Neural-network predictions for possibly hypothetical materials

When Ce(111) bonded to PbF₂(110) is calculated with ML-r2SCAN+rVV10 with HSE06 band edges, the n-type Schottky barrier height is 1.71 eV.
We ran ML-r2SCAN+rVV10 on single-layer BiOI/Ag(100) and found that its work of separation without relaxation is 0.50 J/m^2.
When the (0001) surface of Ba6CuSb2 (space group P-62m) is calculated with ML-r2SCAN meta-GGA, the surface formation energy is 0.40 J/m^2.
We ran ML-r2SCAN meta-GGA on MgPd2Ag (space group I4/mmm) and found that its Drude plasma frequency is 6.32 eV.